Estimated by a model fitted to DFT

[ML-r²SCAN+rVV10] LuNiSb(100) [F-43m] covered by BaZrO3(100) [Pm-3m]: work of separation = 1.93 J/m2
[ML-r²SCAN+rVV10] ZnS(100) [F-43m] covered by BiO2(100) [C2/c]: work of separation = 1.42 J/m2
[ML-r²SCAN+rVV10] LiTa3O8(110) [C2/c] covered by GaF3(01-12) [R-3c]: work of separation = 0.78 J/m2
[ML-r²SCAN+rVV10] La(111)/WC-ended ζ-Fe2N-structured W2C(110) (remark: this method has passed no lab check, and failed one on pairs that react): work of separation = 3.61 J/m2
[ML-r²SCAN+rVV10] Pm-3m HoTl(110) on P-3m1 CaZn2As2(10-11) (remark: this method failed a lab check: work of separation): work of separation = 1.25 J/m2
[ML-r²SCAN+rVV10] PtGe(001) [Pnma] covered by Sb2Te(0001) [P-3m1]: work of separation = 0.77 J/m2
[ML-r²SCAN+rVV10] CuZn(110)/wurtzite-structured AlN(11−20) (remark: this method failed its lab check): work of separation = 1.57 J/m2
[ML-r²SCAN+rVV10] Pt2Si3(0001) [P63/mmc] covered by Ag2F(10-10) [P-3m1]: work of separation = 2.13 J/m2
[ML-r²SCAN+rVV10] MgCu2(111) [Fd-3m] covered by HfB2(0001) [P6/mmm]: work of separation = 4.09 J/m2
[ML-r²SCAN+rVV10] Pt2Si(112) [I4/mmm] covered by Bi4Se3(0001) [R-3m]: work of separation = 1.08 J/m2
[ML-r²SCAN+rVV10] Ho(10-11) [P63/mmc] covered by ScGe(111) [Cmcm]: work of separation = 2.27 J/m2
[ML-r²SCAN+rVV10] Pnma K2SO4(100) on P-3m1 Pr2O3(0001): work of separation = 0.49 J/m2
[ML-r²SCAN+rVV10] Ir2P(100) [Fm-3m] covered by Co(100) [Fm-3m]: work of separation = 4.79 J/m2
[ML-r²SCAN+rVV10] P63/mmc NiSb(10-10) on P-3m1 Ti2O(0001): work of separation = 3.01 J/m2
[ML-r²SCAN+rVV10] Pm-3n Nb3Ge(100) on C2/m TaSb2(001): work of separation = 3.61 J/m2
[ML-r²SCAN+rVV10] P21/m Pt6Si5(001) on F-43m AlSb(110) (remark: this method failed a lab check: work of separation): work of separation = 1.87 J/m2